Machine-learning estimates, not calculations

ML-estimated HSE06 predicts that a Cl-for-C substitution adjacent to a Se-for-C substitution in 4H-carborundum (remark: shallow levels aren't counted) has a (+4/+3) CTL above the VBM of 1.11 eV.
ML-estimated HSE06 predicts that an Al-for-Si substitution adjacent to an O self-interstitial in quartz (silicon dioxide) in P3₂21, #154 (remark: shallow levels aren't counted) has a (0/−1) CTL above the VBM of 2.78 eV.